- Ti2RhPt (P4/mmm, #123): ML-rev-vdW-DF2 formation energy -0.84 eV per atom
- Se0.61Si0.31Ge0.08 glass: ML-r²SCAN with HSE06's shift (remark: a learned potential made the glass; this method failed a lab check) predicted Tauc gap 2.17 eV
- Rb2SnHg3Te5Se2 (P4/mmm, #123), at 300 K: ML-r²SCAN+rVV10 isotopically pure lattice thermal conductivity 0.35 W/(m K)
- Sr0.58Si0.23Mg0.19O1.23 glass: ML-HSE (remark: a learned potential made the glass) predicted gap with tail states 4.63 eV